Estimates, from a fitted model

Columns: ML-estimated band gap [eV]; ML-estimated formation enthalpy [eV/atom]; ML-estimated Debye temperature Θ_D [K]
AlPTe3 1.22, -0.26, 176
CsSn0.29Ge0.71Br3 2.24, -1.31, 140
Na3Cr2P3O12 3.21, -2.54, 613
Cu2ZnSn0.4Ge0.6S4 1.84, -0.57, 330
PrTiVO6 2.70, -3.15, 443
Tl10Cd3F16 4.01, -1.92, 155
K1.6Rb0.4MgSnS4 (I-4, tetragonal) 2.95, -1.24, 220
Al0.98Cd0.01Sb0.99Te0.02 1.67, -0.25, 284